Estimates, from a fitted model

AlBr₃GaH₁₂N₅ (ML-estimated melting temperature: 568 K)